Calculated results with some random noise added

formula & symmetry & case & theory & remark & result \\
\hline
2H-tungsten diselenide & - & O_{Se}–V_{W} & approximate HSE06 & - & E_bind for (O_{Se}-V_{W})[−3] from O_{Se}[0] + V_{W}[−3] (energy cost of separating the pair) 0.67 eV \\
carbon (C) & Fd-3m & O_{C}–C_{i} & approximate HSE06 & - & E_bind for (O_{C}-C_{i})[0] from O_{C}[0] + C_{i}[0] (energy cost of separating the pair) 9.9 eV \\
3C-silicon carbide & F-43m & B_{Si}–N_{C} & approximate HSE06 & - & E_bind for Fermi energy at the valence band edge (energy cost of separating the pair) 0.6 eV \\
α-quartz silica & P3_221 & Al_{Si}–F_{O} & approximate HSE06 & - & E_bind for (Al_{Si}-F_{O})[+1] from Al_{Si}[0] + F_{O}[+1] (energy cost of separating the pair) 0.96 eV \\
alpha-quartz GeO2 & P3121 & vacancy of O next to a vacancy of O & approximate HSE06 & - & E_bind for (V_{O}-V_{O})[−1] from V_{O}[0] + V_{O}[0] + e⁻ (energy cost of separating the pair) 0.23 eV \\
β-Ga2O3 & C2/m & Ti on Ga's site next to Zn on Ga's site & approximate HSE06 & - & E_bind for (Ti_{Ga}-Zn_{Ga})[0] from Ti_{Ga}[+1] + Zn_{Ga}[−1] (energy cost of separating the pair) 0.9 eV \\
h-boron nitride & P6_3/mmc & Al_{B}–Be_{B} & approximate HSE06 & - & E_bind for neutral defects (energy cost of separating the pair) 0.46 eV \\
gallium nitride (GaN) & - & As_{N}–Sc_{Ga} & approximate HSE06 & - & E_bind for Fermi energy at mid-gap (energy cost of separating the pair) -0.1 eV \\
baddeleyite-type hafnium oxide & - & In_{Hf}–N_{O} & approximate HSE06 & - & E_bind for Fermi energy at mid-gap (energy cost of separating the pair) -0.27 eV \\
aluminum nitride (AlN) & - & Hf_{Al}–V_{Al} & approximate HSE06 & v_Al can rearrange into a lower defect & E_bind for (Hf_{Al}-V_{Al})[0] from Hf_{Al}[+1] + V_{Al}[−1] (energy cost of separating the pair) 1.29 eV \\
IGZO (InGaZnO4) & P2/m & Li_{Zn}–Mg_{Zn}, ordered alloy structure & approximate HSE06 & - & E_bind for (Li_{Zn}-Mg_{Zn})[0] from Li_{Zn}[0] + Mg_{Zn}[0] (energy cost of separating the pair) 0.3 eV \\
hafnon (hafnium silicate) & - & F_{O}–Y_{Hf} & approximate HSE06 & - & E_bind for (F_{O}-Y_{Hf})[0] from F_{O}[+1] + Y_{Hf}[−1] (energy cost of separating the pair) 0.81 eV \\